Output of a DFT surrogate for possibly hypothetical materials

[ML-r2SCAN+rVV10] TlGaGeTe4 (I-4) (remark: without LO-TO splitting): top zone-centre optical mode = 238 cm⁻¹
[ML-RPBE] NiAsSe (P21/c), (10-1) surface: RPBE adsorption energy of H = 0.15 eV
[ML-r2SCAN+rVV10] a-Zn0.5Si0.29Te0.15In0.06O1.47 (remark: a learned potential made the glass): formation energy per atom = -2.06 eV/atom
[ML-r2SCAN+rVV10] face-centered cubic Pt(100)/orthorhombic GaO2H(100) stack (remark: this method failed a lab check): W_sep = 0.74 J/m²
[ML-r²SCAN] MgLu2O4 (Fd-3m), temperature: 300: direction-averaged phonon thermal conductivity of the isotopically pure crystal at 300 K from the Boltzmann transport equation with r2SCAN = 17.5 W/(m·K)
[ML-r²SCAN] CoCuPbO2 (I4_1/amd), at 300 K: lattice thermal conductivity κl in the absence of isotopic disorder = 2.45 W/(m·K)
[ML-r2SCAN with HSE06 band edges] ordered AlAs0.5P0.5 (P-4m2), As_P defect, in the growth that favours it most (remark: further charges may be stable): formation energy ΔEf with the Fermi level at the center of the bandgap = -0.02 eV
[ML-r2SCAN+rVV10 with HSE06 band edges] orthorhombic Ag2GeS3(100)/rhombohedral MgTiO3(10-14) heterojunction: ΔEv (Ag2GeS3 relative to MgTiO3) = 2.34 eV
[ML-r2SCAN+rVV10 with HSE06 band edges] ZnAlSbTe (R3m), S_Te defect (remark: further charges may be stable): transition level ε(0/-) measured from the VBM = 1.86 eV
[ML-r2SCAN+rVV10 with HSE06 band edges] I41md NbAs(001) on F-43m SiGe(110) (remark: this method failed a lab check): electron barrier height = 0.84 eV
[ML-r2SCAN+rVV10] tetragonal Sn(100)/rhombohedral CaCN2(01-12) stack (remark: this method failed a lab check): W_sep = 0.42 J/m²
[ML-r2SCAN+D3] a-Sb17Se63Te20 (remark: a learned potential made the glass): formation energy per atom = -0.01 eV/atom
[ML-r2SCAN+rVV10 with HSE06 band edges] Fd-3m TiW(110) [bcc (110)] on Pnma CaH2(011) (remark: this method failed a lab check): electron barrier height = 0.82 eV
[ML-r²SCAN] NaInSe2 (R-3m), neutral In vacancy, In-rich: energy of formation = 4.33 eV
[ML-r2SCAN+rVV10] Ba2Ca3As4 (P2_1/c): hole effective mass = 1.05 m_0
[ML-r²SCAN] BaScAu4 (10-13) (P6/mmm): work function = 3.20 eV
[ML-r²SCAN] amorphous Zr74Mg26 oxide (remark: a learned potential made the glass): total dielectric constant (electronic + ionic) = 21.3
[ML-r2SCAN+U] Ba2NiTe3O12 (R-3m): predicted bandgap energy = 1.90 eV
[ML-r2SCAN+rVV10] rutile-type IrO2(110)/orthorhombic Ag2GeS3(100) stack (remark: this method failed a lab check): W_sep = 0.94 J/m²
[ML-r²SCAN] tin (I4_1/amd), single vanadium impurity atom: solution enthalpy referenced to the pure solute element = 0.86 eV
[ML-r²SCAN] a-SiO2/(Cs,Ca)Ox/a-HfO2 (interlayer with Cs:Ca = 50:50 and 10.9×10¹⁴ cations cm⁻²) (remark: a learned potential made the glass; this method failed a lab check; the HfO2 is largely crystalline): Vt shift = -1.612 V
[ML-r²SCAN] SrMg2Hf2O7 (I4/mmm): hole effective mass = 1.74 m_0
[ML-r2SCAN+D3] a-Sb27Te73 (remark: a learned potential made the glass): formation energy per atom = 0.03 eV/atom
[ML-r2SCAN+D3] a-Ge19La6Sb4Se50Te21 (remark: a learned potential made the glass): formation energy per atom = -0.22 eV/atom